Approximate values from a learned model for materials that may not exist:

Al₄GeO₈ in P2₁, monoclinic, antisite Ge on the O sublattice (GeO) | ML-HSE06 hybrid DFT (remark: further charges may be stable) | trap level Et − Ev (+/0) 3.37 eV
BaCa₂Sn₃W₂O₁₅ in P312, trigonal | ML-r2SCAN meta-GGA | estimated bandgap energy 3.18 eV
Ca₃YIr₄ in I4/mmm, tetragonal | ML-r2SCAN meta-GGA | incompressibility 106 GPa
Ca₂NiPdZn in Imm2, orthorhombic | ML-r2SCAN meta-GGA | estimated bandgap energy 0.00 eV
NiCoO(VO₄) in C2/c, monoclinic | ML-r2SCAN+U | G-modulus 59 GPa
Zn₂SnO₄(001) [spinel (100)] covered by CoSi₂(111) | ML-r2SCAN+rVV10 with HSE06 band edges (remark: this method failed a lab check) | n-SBH -0.02 eV
(0001) Sr₅Al₆ surface in P-6m2, hexagonal | ML-r2SCAN meta-GGA | workfunction 2.50 eV
Cu₉MoIr₂O₉ in Pmm2, orthorhombic, neutral vacant O site (VO), O-rich | ML-r2SCAN meta-GGA | formation enthalpy 2.54 eV
(001) CsNa₅As₂ surface in Immm, orthorhombic | ML-r2SCAN+rVV10 | IP 1.94 eV
MgBr₂(0001)/AlGaAs₂(100) [zincblende (110)] interface | ML-r2SCAN+rVV10 with HSE06 band edges | Ev(MgBr₂) - Ev(AlGaAs₂) -2.64 eV
a-Ta-Ge-Y-O (cation ratio Ta:Ge:Y = 85:9:6) | ML-r2SCAN+rVV10 (remark: a learned potential made the glass) | E_form -2.97 eV/atom
Mg₃Mo₂O₉ in P-1, triclinic, at 300 K | ML-r2SCAN meta-GGA | lattice thermal conductivity κ_pure of isotopically pure material 1.88 W/mK
Ti₂Mn₃Ga₈Co₃Rh₁₆ in Pm, monoclinic | ML-r2SCAN meta-GGA | ρ(300 K) 33.2 μΩ·cm
Ca₃GaN₃ in P4/mmm, tetragonal | ML-r2SCAN meta-GGA | average linear thermal expansion coefficient at 300 K 12.3 10⁻⁶/K
GaSi₂As in R3m, rhombohedral | ML-r2SCAN meta-GGA | G-modulus 58 GPa
a-Si-Ba-La-O (cation ratio Si:Ba:La = 64:31:5) | an ML model of a learned potential | density (d) 3.55 g/cm3